# Output of a DFT surrogate for materials that may not exist

## LaAg2As2 (space group I4/mmm)
ML-DFT-r2SCAN results
remark: without LO-TO splitting
highest optical phonon frequency at Γ: 195 cm^-1

## P3_121 Te(10-10)/I4/mmm Sr4As2O(001) junction
ML-r2SCAN+rVV10 with HSE06 band edges results
valence band step from Sr4As2O to Te: 0.4 eV